# Learned estimates of DFT results for possibly hypothetical materials

## Zr4AuY [Ibam]
ML-DFT-r2SCAN results
average interband dielectric loss factor ε″ over the 800–2500 nm band: 47.2

## Pb5CdSe6 [C2/m]
ML-r²SCAN+rVV10 shifted to the HSE06 gap results
estimated absorption onset relative to the band gap: 0.441 eV

## CsMoSi2S7 [C2]
ML-DFT-r2SCAN results
lattice vibrational free energy at 200 K: 26.3 meV atom⁻¹

## FeRhSr2 [I-4m2]
ML-DFT-r2SCAN results
unscreened plasma energy (minimum over polarisation directions): 1.80 eV

## C8H18As3S3V [P-1]
ML-r²SCAN+rVV10 results
hole effective mass along c: 4.6 mₑ

## amorphous Y2O3–ZrO2–SiO2 (47.1 mol% Y2O3, 47.1 mol% ZrO2, 5.9 mol% SiO2)
ML-r²SCAN+rVV10 results
remark: a learned potential made the glass
mean coordination of the cations: 6.27

## Mg2Co3Ru [R-3m]
ML-DFT-r2SCAN results
average interband dielectric loss factor ε″ over the 800–2500 nm band: 44.1

## ZnGeAs2(110)/PbSb2O6(11-20) stack
ML-r²SCAN+rVV10 results
potential step due to the interface dipole: -0.28 eV